Machine-learning estimates, not calculations

Q: What does ML-estimated r2SCAN+rVV10 give for NbN(10-10) [P-6m2] on top of Sr2Sn(100) [Pnma] (remark: this method failed a lab check: work of separation)?
A: The work of separation W_sep is 1.26 J m-2.

Q: What does ML-estimated r2SCAN+rVV10 give for Pm-3m Ti3AlC(100) on P63/mmc NbSe2(0001)?
A: The work of separation W_sep is 1.94 J m-2.

Q: What does ML-estimated r2SCAN+rVV10 give for Fm-3m Ni(100) on P-3m1 PtSe2(0001)?
A: The work of separation W_sep is 2.06 J m-2.

Q: What does ML-estimated r2SCAN+rVV10 give for Pd4Se(001) [P-421c] on top of MoC(10-10) [P-6m2]?
A: The work of separation W_sep is 3.67 J m-2.